1. crystalline TcTi on amorphous ZrO2: ML-r2SCAN (remark: a learned potential made the glass; this method failed a lab check) eWF 3.82 eV